Machine-learning estimates.

We ran ML-r²SCAN+rVV10 on Rb₆RuPtO₅ (No. 1) and found that its energy separation to the next valence band of the same spin is 0.047 eV.
We ran ML-DFT-r2SCAN on SrCuMgF6 (P-1) and found that its energy separation to the next valence band of the same spin is 0.086 eV.
We ran ML-r²SCAN+U on Sr₅YTa₂Co₂O₁₄ (No. 2) and found that its energy separation to the next valence band of the same spin is 0.035 eV.
When MnCeF₅ (No. 71) is calculated with ML-r²SCAN+U, the energy separation to the next valence band of the same spin is 1.212 eV.
We ran ML-r²SCAN+rVV10 on C₂₀H₂₂Cl₂CuBr₂O₂ (No. 2) and found that its energy separation to the next valence band of the same spin is 0.221 eV.
When SrCoO₃ (No. 1) is calculated with ML-r²SCAN+U, the energy separation to the next valence band of the same spin is 0.060 eV.
When Ra(VO)2(SiO4)2 (P-1) is calculated with ML-r²SCAN+U, the energy separation to the next valence band of the same spin is 0.022 eV.
We ran ML-r²SCAN+U on SrMnAlF₇ (No. 15) and found that its energy separation to the next valence band of the same spin is 0.004 eV.